Surrogate-model predictions

At the ML-estimated r²SCAN level, diffusion of the Zn_Si-v_Si complex in 4H-silicon carbide (space group P6_3mc) (charge state 0) shows a migration barrier of 4.69 eV.
According to ML-HSE, the S_O–Y_Hf center in m-hafnium dioxide has a binding energy (positive if they attract) (S_O(+2) + Y_Hf(-1) → S_O–Y_Hf(+1)) of 0.74 eV.
At the ML-predicted HSE level, the F_i–O_i center in bixbyite indium sesquioxide (remark: shallow levels aren't counted) shows a transition level above valence band (0/-1) of 1.52 eV.
At the ML-estimated HSE level, the Mg_Al–Sn_Al center in α-aluminium oxide (space group R-3c) (remark: shallow levels aren't counted) shows a transition level above valence band (+1/0) of 0.27 eV.
According to ML-predicted HSE, the Mg_Ga–H_i center in wurtzite gallium(III) nitride has a binding energy (positive if they attract) (Fermi level at mid-gap) of 1.12 eV.
At the estimated HSE level, interstitial O next to interstitial Si in alpha-quartz SiO2 (space group P3221) (remark: shallow levels aren't counted) shows a transition level above valence band (+1/0) of 4.26 eV.
According to estimated HSE, the Ti_Ga–Ga_i center in monoclinic gallia (remark: shallow levels aren't counted) has a transition level above valence band (+3/+1) of 3.63 eV.
At the estimated HSE level, the Ag_Si–F_i center in c-silicon (remark: shallow levels aren't counted) shows a transition level above valence band (0/-1) of 0.84 eV.